Surrogate-model predictions (not simulated directly).

TiScN3 [R3m] by ML-r2SCAN => estimated energy gap 0.15 eV